Surrogate-model predictions

[estimated r2SCAN+rVV10] P63/mmc PtSn(10-10) on Cmce BaB2Se6(001) (remark: this method failed a lab check: work of separation): work per unit area to separate the interface into two free surfaces = 0.4 J/m^2